{"compound": "yttrium disilicate (Y₂Si₂O₇)", "space_group": "C2/m, no. 12", "system": "substitutional boron impurity at the silicon site, defect formation energy minimized over growth conditions", "method": "ML-r2SCAN with HSE06 band edges", "remark": "further charges may be stable", "defect formation energy with E_F halfway between the VBM and CBM [eV]": 0.90}
{"compound": "CaBi₆V₄O₂₀", "space_group": "P1̄, no. 2", "system": "substitutional lithium impurity at the calcium site, defect formation energy minimized over growth conditions", "method": "ML-r2SCAN with HSE06 band edges", "remark": "further charges may be stable", "defect formation energy with E_F halfway between the VBM and CBM [eV]": 0.08}
{"compound": "GaSi₄As", "space_group": "P6₃mc, no. 186", "system": "missing arsenic atom, defect formation energy minimized over growth conditions", "method": "ML-r2SCAN with HSE06 band edges", "remark": "further charges may be stable", "defect formation energy with E_F halfway between the VBM and CBM [eV]": 3.10}
{"compound": "tetragonal red lead", "system": "zinc in an interstitial position", "method": "an ML model of the study of a defect (r2SCAN, against HSE06's band edges, with one trapped carrier's self-interaction removed)", "remark": "further charges may be stable", "defect formation energy for a midgap Fermi level, minimized over the allowed atomic chemical potentials [eV]": 1.82}